# Values estimated by a neural network for known or invented materials (not simulated directly)

Dy3Ni19B10 (C2/m) by ML-r2SCAN meta-GGA → average linear thermal expansion coefficient at 300 K 9 ppm/°C
Rh2Pt6P3 (P-4c2) by ML-r2SCAN, quasi-harmonic to first order → αV/3 at 300 K (r2SCAN) 9 ppm/°C
Zn5Al2S8 (C2) by ML-r2SCAN meta-GGA → average linear thermal expansion coefficient at 300 K 7 ppm/°C
Ir2TiIn (I4/mmm) by ML-r2SCAN, quasi-harmonic to first order → αV/3 at 300 K (r2SCAN) 8 ppm/°C
Sc30Si19 (P-31m) by ML-r2SCAN, quasi-harmonic to first order → αV/3 at 300 K (r2SCAN) 10 ppm/°C
Ca2PdO4 (Pbam) by ML-r2SCAN, quasi-harmonic to first order → αV/3 at 300 K (r2SCAN) 9 ppm/°C
Sr2FeO3 (Immm) by ML-r2SCAN+U → average linear thermal expansion coefficient at 300 K 12 ppm/°C
Li8MgNi (P4/nmm) by ML-r2SCAN meta-GGA → average linear thermal expansion coefficient at 300 K 31 ppm/°C